Neural-network predictions (not first-principles results):

CaHgSi2P4 (I-4) by ML-r²SCAN (remark: without LO-TO splitting) → highest-frequency Γ mode without LO–TO splitting 486 cm⁻¹
Pd2Ga on top of 3C-SiC(001) by ML-r²SCAN with HSE06 band edges (remark: this method failed a lab check) → barrier height ΦBn 0.76 eV
Ca6GaN5 (P63/mcm), O on N's site, in the growth that favours it most by ML-r²SCAN with HSE06 band edges (remark: further charges may be stable) → formation energy with the Fermi level at midgap -0.52 eV
Cr4Mg9Y3 (P-3m1, No. 164) by ML-r²SCAN → modulus of rigidity (G) 27.1 GPa
Zr (P63/mmc, No. 194), Ag at infinite dilution by ML-r²SCAN → enthalpy of dissolution of the solute from its elemental form 0.29 eV
AuNiF5 (010) (P-1, No. 2), from the bulk band edges by ML-r²SCAN → E_vac − E_VBM 8.47 eV
TiV2Tc2 (I4/mmm) by ML-r²SCAN → bulk modulus 234 GPa
amorphous Si66Sc27Y7 oxide by an ML model of a learned potential → mass density (ρ) 2.76 g/cm^3
K3SmLuBO6 (Pnma) by ML-HSE06 → optical permittivity ε_opt 3.00
HgMoO4 (P-1), Hg and Mo on each other's sites, charge: 0 by ML-r²SCAN → swap energy ΔE_swap for two nearby atoms 3.62 eV
amorphous SiO2/HfO2 with an oxide layer of 75% La and 25% Ti by ML-r²SCAN (remark: a learned potential made the glass; this method failed a lab check; the HfO2 is largely crystalline) → change in threshold voltage -0.496 V
CuMnGe (P63/mmc, No. 194) by ML-r²SCAN → bulk modulus 106 GPa
RbBe2BO3F2 (R32, No. 155) by ML-r²SCAN → effective mass of a hole (m*h) 3.5 m_0
Mo2Ru3B4C4 (0001) (R-3m, No. 166) by ML-PBEsol → WF 5.44 eV
amorphous Lu51Zr22La19B8 oxynitride with 8% N by ML-r²SCAN with HSE06's shift (remark: a learned potential made the glass; this method failed a lab check) → predicted optical band gap (Tauc) 4.18 eV
Ga3TlRb2F12 (R-3m, No. 166) by ML-r²SCAN → CBM effective mass 1.29 m_0
Si0.35Y0.35Ti0.3O1.35N0.32 glass by ML-HSE06 (remark: a learned potential made the glass) → predicted energy gap including band tails 3.60 eV
ZnNi5Sb (P4/mmm, No. 123) by ML-r²SCAN → predicted band gap 0.00 eV
NiCa2Te4O10Cl2 (P-1, No. 2) by ML-HSE06 → predicted band gap 4.40 eV
Pt (Fm-3m), dilute S solute by ML-r²SCAN → enthalpy of dissolution of the solute from its elemental form 1.76 eV
KNaGdScS4 (P2/m), K on Na's site, in the growth that favours it most by ML-r²SCAN+rVV10 with HSE06 band edges (remark: further charges may be stable) → formation energy with the Fermi level at midgap 0.34 eV
cubic neodymium monoselenide (100) on top of tetragonal zinc germanium arsenide (101) by ML-r²SCAN+rVV10 (remark: this method failed a lab check) → work of separation W_sep 1.16 J m-2
film of tetragonal TiGa3(001) on cubic gallium antimonide (100) by ML-r²SCAN+rVV10 with HSE06 band edges (remark: this method failed a lab check) → barrier height ΦBn 0.67 eV
CaNi2Si2 (I4/mmm) by ML-r²SCAN → average linear thermal expansion coefficient at room temperature 11.8 ppm/K
AlY5Si6O21 (I-4, No. 82), neutral Si monovacancy, Si-rich chemical potentials by ML-r²SCAN → formation enthalpy 13.33 eV
RhGa2InO6 (Cm, No. 8) by ML-r²SCAN (remark: without LO-TO splitting) → highest-frequency Γ mode without LO–TO splitting 705 cm⁻¹
InNaO2 (R-3m, No. 166) by ML-r²SCAN → effective mass of a hole (m*h) 3.12 m_0
ZrO2–SnO2 glass (68 mol% ZrO2, 32 mol% SnO2) by ML-r²SCAN+rVV10 (remark: a learned potential made the glass) → energy of formation from the elements -3.05 eV/atom
YAu2Ge2 (I4/mmm) by ML-r²SCAN → electrical resistivity at 300 K 28.1 micro-ohm cm
amorphous Sb46La27Ta21Ti6 oxide by ML-r²SCAN (remark: a learned potential made the glass) → predicted energy gap including band tails 3.25 eV
NH4ZrMnF7 (Pmna) by ML-HSE06 → predicted band gap 5.20 eV
MoAg2Sb3Ge4 (P-4m2, No. 115) by ML-r²SCAN → Drude plasma energy ħΩ_p 3.21 eV